Neural-network predictions for materials that may not exist (not calculations)

formula; space group; system; method; lattice thermal conductivity at a grain size of 100 nm [W/m·K]
orthorhombic CrSb3Se6; Pna21; at 300 kelvin; ML-r²SCAN; 0.68
triclinic Mg5TiZn2WN8; P-1; at 300 kelvin; ML-r²SCAN; 6.5
orthorhombic CsWAsO6; Ima2; at 300 kelvin; ML-r²SCAN; 2.36
cubic Ba4GeAs4; P-43n; at 300 kelvin; ML-r2SCAN+rVV10; 0.91
LiFeO2; Pna21; at 300 K; ML-r2SCAN+U; 9.7
monoclinic BGe2O7; P21; at 300 kelvin; ML-r2SCAN+U; 2.50
monoclinic MnNiAsO6; Pm; at 300 kelvin; ML-r2SCAN+U; 9.2
rhombohedral PtPa2S6; R3; at 300 kelvin; ML-r2SCAN+rVV10; 1.97
triclinic GdPuH2I4; P1; at 300 kelvin; ML-r2SCAN+rVV10; 1.15
tetragonal tin(IV) fluoride; I41/a; at 300 kelvin; ML-r2SCAN+U; 3.00
orthorhombic NaGaH12N8; Amm2; at 300 kelvin; ML-r2SCAN+rVV10; 1.61
MgBi2MoPtO9; Cc; at 300 K; ML-r2SCAN+U; 1.58
monoclinic Sn3SF5; C2/m; at 300 kelvin; ML-r2SCAN+U; 0.85
tetragonal AcTaCr3O13; P4/n; at 300 kelvin; ML-r²SCAN; 1.19
rhombohedral germanium phosphide; R-3m; at 300 kelvin; ML-r2SCAN+rVV10; 18.5
monoclinic Rb7GaAs4P4O24; Pc; at 300 kelvin; ML-r2SCAN+rVV10; 0.51
monoclinic Ba3Sr2O5; Pm; at 300 kelvin; ML-r2SCAN+rVV10; 1.54
monoclinic SnTePS6; Cc; at 300 kelvin; ML-r2SCAN+rVV10; 0.57
La3Al8As3Cl8O19; R-3; at 300 K; ML-r²SCAN; 1.75
tetragonal Be2MgGeTe4; I-42m; at 300 kelvin; ML-r2SCAN+rVV10; 4.7
cubic Al4SbAs3; P-43m; at 300 kelvin; ML-r2SCAN+rVV10; 16.8
monoclinic AgAlSiO4; P21/c; at 300 kelvin; ML-r²SCAN; 1.74
tetragonal copper gallium sulfide; I4/mcm; at 300 kelvin; ML-r²SCAN; 3.47
orthorhombic MgUZnAg2O6; Pccm; at 300 kelvin; ML-r²SCAN; 1.75